The numbers that follow are not calculations or measurements: all are machine-learned estimates of what the specified method would give. Some random noise has been added.

The entry for As occupying one Si site located at the silicon(110)/HfGa3 boundary (remark: an idealized interface) records the ML-r²SCAN segregation energy as -0.9 eV.
This section concerns the Ti_i defect located at the silicon(111)/diplatinum silicide boundary (remark: an idealized interface), whose bulk-to-interface transfer energy (dopant energy at the best interface site minus that in the semiconductor) in ML-r²SCAN is -2.1 eV.
ML-r²SCAN | a single Mg atom replacing Ge in the interfacial region of erbium monosilicide (CrB type)/germanium(100) (remark: an idealized interface) | segregation energy (best interface site versus semiconductor bulk, negative values favour pile-up) | -1.4 eV
For an interface between V3Ge and silicon(111) containing the In_Si substitutional defect (remark: an idealized interface), the energy of segregation (dopant at the optimal interface site minus dopant in the semiconductor) at the ML-r²SCAN level of theory is about -1.92 eV.
For the interface segregation energy (lowest-energy interface site minus semiconductor bulk site) for Zr at an interstitial site placed at the Ni3Ge-on-germanium(110) interface (remark: an idealized interface), the ML-r²SCAN value is -3.1 eV.
The ML-r²SCAN number for the interfacial dopant segregation energy of an interface between Yb3Ge5 and SiGe(100) containing the S interstitial (remark: an idealized interface) is -5.3 eV.
Property: segregation energy (energy change on moving the dopant from inside the semiconductor to its most stable interface site); system: the Cr_i defect sitting between the rhodium silicide film and the silicon(100) surface (remark: an idealized interface); ML-r²SCAN value: -2.2 eV.
The ML-r²SCAN value of the segregation energy (final minus initial energy as the dopant leaves the semiconductor interior for the best interface site) for one Zr atom in an interstitial position at an interface site in the ZrGa (relaxed from COD 1522708)/silicon(110) stack (remark: an idealized interface) is about -1.9 eV.
According to ML-r²SCAN, the interfacial segregation energy (energy at the preferred interface site, taking the semiconductor interior as zero) for an extra Hf atom between lattice sites at the interface of Er5Si3 on germanium(100) (remark: an idealized interface) equals about -2.76 eV.
For the dopant segregation energy (best interface site relative to the semiconductor interior, negative if the interface is preferred) of P occupying one Ge site at the interface between Hf5Si3 and germanium(110) (remark: an idealized interface), ML-r²SCAN yields -1.79 eV.
The ML-r²SCAN segregation energy (best interface site versus semiconductor bulk, negative values favour pile-up) for Mo at an interstitial site at an interface site in the Hf3Ge2/germanium(110) stack (remark: an idealized interface) is -3.22 eV.
